Properties predicted by machine learning (not first-principles results).

bismuth trifluoride (BiF3) (I4/mmm), (001)-oriented surface, from the bulk band edges; ML-DFT-HSE06; ionization energy: 9.0 eV
HgBeO2 (P42/mmc), (111) surface, from the bulk band edges; ML-DFT-r2SCAN; ionization energy: 6.0 eV
HgIn2O4 (Fd-3m), (100) surface, from the bulk band edges; ML-DFT-r2SCAN; ionization energy: 6.1 eV
Ag2Zr(TeS3)2F2 (Cmce), (120)-oriented surface, from the bulk band edges; ML-DFT-HSE06; ionization energy: 6.0 eV
MgP2 (Pna2_1), (110)-oriented surface, from the bulk band edges; ML-DFT-r2SCAN; ionization energy: 5.0 eV
holmium bromide (HoBr3) (Cmcm), (010)-oriented surface, from the bulk band edges; ML-r²SCAN+rVV10 (remark: 4f levels left out); ionization energy: 7.0 eV
BaHfGe3O9 (P-6c2), (0001)-oriented surface, from the bulk band edges; ML-DFT-r2SCAN; ionization energy: 4.5 eV
Y9Ga5S21 (R3), (01-12)-oriented surface, from the bulk band edges; ML-DFT-r2SCAN; ionization energy: 6.0 eV
ZnSbP2Au2O11 (P-1), (111)-oriented surface, from the bulk band edges; ML-DFT-r2SCAN; ionization energy: 7.2 eV
Nd6O7Se2 (P2/m), (101) surface, from the bulk band edges; ML-DFT-HSE06 (remark: 4f levels left out); ionization energy: 5.2 eV
YCrSe3 (Pnma), (100)-oriented surface, from the bulk band edges; ML-DFT-HSE06; ionization energy: 5.7 eV
NaHf2NiAgS6 (Pmc2_1), (110)-oriented surface, from the bulk band edges; ML-DFT-HSE06; ionization energy: 6.2 eV
Ba3Bi2TeO9 (P-3c1), (0001) surface, from the bulk band edges; ML-DFT-r2SCAN; ionization energy: 4.0 eV
SmLuRh2O6 (P-1), (101) surface, from the bulk band edges; ML-DFT-HSE06 (remark: 4f levels left out); ionization energy: 5.3 eV
Ba4Ti3O10 (Pbca), (010)-oriented surface, from the bulk band edges; ML-DFT-r2SCAN; ionization energy: 3.6 eV
adamantane (C10H16) (P-42_1c), (101)-oriented surface, from the bulk band edges; ML-DFT-r2SCAN; ionization energy: 6.1 eV